A fitted model's guesses (not first-principles results)

When InAs/In₀.₈₁₂₅Al₀.₀₆₂₅Ga₀.₁₂₅As, strained to GaAs (110) is calculated with ML-HSE06 + spin-orbit coupling (remark: this method failed a lab check), the band offset CBM(second layer) − CBM(first layer) is 0.16 eV.
When AlGaSb (75% Al)/AlN, strained to AlN (0001) is calculated with ML-HSE06 + spin-orbit coupling (remark: this method failed a lab check), the band offset CBM(second layer) − CBM(first layer) is 1.13 eV.
We ran ML-HSE06 + spin-orbit coupling on InAsP (18.75% P)/InAlAs (37.5% In), strained to InP (001) (remark: this method failed a lab check) and found that its band offset CBM(second layer) − CBM(first layer) is 0.78 eV.
We ran ML-HSE06 + spin-orbit coupling on ZnCdSe (31.25% Zn)/GaAs, strained to GaAs (001) (remark: this method failed a lab check) and found that its band offset CBM(second layer) − CBM(first layer) is 0.44 eV.
We ran ML-HSE06 + spin-orbit coupling on InGaAs (75% In)/Zn₀.₂₅Cd₀.₇₅Se₀.₈₇₅Te₀.₁₂₅, strained to CdSe₀.₆₈₇₅Te₀.₃₁₂₅ (001) (remark: this method failed a lab check) and found that its band offset CBM(second layer) − CBM(first layer) is 0.49 eV.
We ran ML-HSE06 + spin-orbit coupling on AlAs0.0625Sb0.9375/GaAs0.6875Sb0.3125 on InAs(110) (remark: this method failed a lab check) and found that its band offset CBM(second layer) − CBM(first layer) is -1.14 eV.
We ran ML-HSE06 + spin-orbit coupling on InGaSb (50% In)/In₀.₆₂₅Al₀.₃₇₅As₀.₁₂₅Sb₀.₈₇₅, strained to GaSb (001) (remark: this method failed a lab check) and found that its band offset CBM(second layer) − CBM(first layer) is 0.23 eV.
When AlGaN (50% Al)/InAlN (12.5% In), strained to AlN (0001) is calculated with ML-HSE06 + spin-orbit coupling (remark: this method failed a lab check), the band offset CBM(second layer) − CBM(first layer) is -0.06 eV.
We ran ML-HSE06 + spin-orbit coupling on InAsSb (18.75% Sb)/MgSeTe (31.25% Te), strained to Al₀.₁₈₇₅Ga₀.₈₁₂₅Sb (001) (remark: this method failed a lab check) and found that its band offset CBM(second layer) − CBM(first layer) is 1.40 eV.
When InGaAs (68.75% In)/AlPSb (93.75% Sb), strained to In₀.₈₁₂₅Al₀.₁₈₇₅As (001) is calculated with ML-HSE06 + spin-orbit coupling (remark: this method failed a lab check), the band offset CBM(second layer) − CBM(first layer) is 1.20 eV.
We ran ML-HSE06 + spin-orbit coupling on In0.3125Ga0.6875As/MgS0.625Se0.375 on GaAs(110) (remark: this method failed a lab check) and found that its band offset CBM(second layer) − CBM(first layer) is 0.73 eV.
We ran ML-HSE06 + spin-orbit coupling on AlSb/Al₀.₇₅Ga₀.₂₅As₀.₁₈₇₅Sb₀.₈₁₂₅, strained to AlSb (001) (remark: this method failed a lab check) and found that its band offset CBM(second layer) − CBM(first layer) is -0.15 eV.
When AlSb/In₀.₂₅Al₀.₁₈₇₅Ga₀.₅₆₂₅As₀.₂₅Sb₀.₇₅, strained to InAs (110) is calculated with ML-HSE06 + spin-orbit coupling (remark: this method failed a lab check), the band offset CBM(second layer) − CBM(first layer) is -0.53 eV.
We ran ML-HSE06 + spin-orbit coupling on In₀.₂₅Ga₀.₇₅As₀.₇₅Sb₀.₂₅/GaAsSb (37.5% Sb), strained to InP (001) (remark: this method failed a lab check) and found that its band offset CBM(second layer) − CBM(first layer) is 0.19 eV.
When AlAsSb (37.5% Sb)/InGaAs (81.25% In), strained to InP₀.₅₆₂₅Sb₀.₄₃₇₅ (001) is calculated with ML-HSE06 + spin-orbit coupling (remark: this method failed a lab check), the band offset CBM(second layer) − CBM(first layer) is -0.96 eV.
When ZnTe/In0.6875Ga0.3125As0.6875Sb0.3125 on In0.125Al0.875Sb(001) is calculated with ML-HSE06 + spin-orbit coupling (remark: this method failed a lab check), the band offset CBM(second layer) − CBM(first layer) is -1.40 eV.
When In0.1875Ga0.8125As0.8125Sb0.1875/In0.5625Ga0.4375As0.8125P0.1875 on InP(001) is calculated with ML-HSE06 + spin-orbit coupling (remark: this method failed a lab check), the band offset CBM(second layer) − CBM(first layer) is -0.07 eV.
When InGaSb (62.5% In)/In₀.₁₈₇₅Al₀.₈₁₂₅As₀.₄₃₇₅Sb₀.₅₆₂₅, strained to In₀.₃₇₅Al₀.₆₂₅As (001) is calculated with ML-HSE06 + spin-orbit coupling (remark: this method failed a lab check), the band offset CBM(second layer) − CBM(first layer) is 0.38 eV.
We ran ML-HSE06 + spin-orbit coupling on ZnTe/ZnS0.25Te0.75 on GaSb(001) (remark: this method failed a lab check) and found that its band offset CBM(second layer) − CBM(first layer) is -0.42 eV.
When ZnSe/In₀.₂₅Ga₀.₇₅As₀.₃₁₂₅P₀.₆₈₇₅, strained to GaAs (110) is calculated with ML-HSE06 + spin-orbit coupling (remark: this method failed a lab check), the band offset CBM(second layer) − CBM(first layer) is 0.03 eV.
When GeSn (12.5% Sn)/SiGe (43.75% Ge), strained to Si (001) is calculated with ML-HSE06 + spin-orbit coupling (remark: this method failed a lab check), the band offset CBM(second layer) − CBM(first layer) is -0.10 eV.
When Si0.96875Sn0.03125/Ge on GaP(001) is calculated with ML-HSE06 + spin-orbit coupling (remark: this method failed a lab check), the band offset CBM(second layer) − CBM(first layer) is 0.41 eV.
We ran ML-HSE06 + spin-orbit coupling on Al₀.₁₂₅Ga₀.₈₇₅As₀.₅₆₂₅Sb₀.₄₃₇₅/Al₀.₄₃₇₅Ga₀.₅₆₂₅As₀.₄₃₇₅Sb₀.₅₆₂₅, strained to InAs₀.₅P₀.₅ (001) (remark: this method failed a lab check) and found that its band offset CBM(second layer) − CBM(first layer) is 0.40 eV.
When AlAsSb (6.25% Sb)/InGaAs (31.25% In), strained to ZnS₀.₀₆₂₅Te₀.₉₃₇₅ (001) is calculated with ML-HSE06 + spin-orbit coupling (remark: this method failed a lab check), the band offset CBM(second layer) − CBM(first layer) is -0.67 eV.